Machine-learning estimates, not calculations

surrogate r²SCAN+rVV10 run on InTe(111) (Fm-3m) on a W(110) (Im-3m) substrate finished: work of separation = 2.2 J/m²
surrogate r²SCAN+rVV10 run on Fm-3m TaC(100) on R-3m Sb2Te3(0001) (remark: this method failed a lab check: work of separation) finished: work of separation = 0.7 J/m²
surrogate r²SCAN+rVV10 run on C2/m TaSb2(20-1) on Pnnm CuSe2(010) finished: work of separation = 0.8 J/m²
surrogate r²SCAN+rVV10 run on Sc3InN(110) (Pm-3m) on a MoB(001) (I41/amd) substrate finished: work of separation = 2.7 J/m²
surrogate r²SCAN+rVV10 run on Ba3As2O8(01-12) (R-3m) on a Si3N4(10-10) (P63/m) substrate finished: work of separation = 2 J/m²
surrogate r²SCAN+rVV10 run on Pd7Se2(001) (P21/c) on a Rb2S(110) (Fm-3m) substrate (remark: this method failed a lab check: work of separation) finished: work of separation = 0.9 J/m²
surrogate r²SCAN+rVV10 run on Ta2N(0001) (P-31m) on a TiIr3(111) (Pm-3m) substrate finished: work of separation = 6.2 J/m²
surrogate r²SCAN+rVV10 run on In(101)/CeO2(110) (fluorite structure) (remark: this method failed a lab check: a work of adhesion's change between two substrates) finished: work of separation = 1.3 J/m²
surrogate r²SCAN+rVV10 run on TaGe2(10-11) (P6222) on a Ta(110) (Im-3m) substrate finished: work of separation = 3.9 J/m²
surrogate r²SCAN+rVV10 run on Y2BiO2(001) (I4/mmm) on a Si3Ge(110) (P-4m2) [diamond structure (100)] substrate (remark: this method failed a lab check: work of separation) finished: work of separation = 2.5 J/m²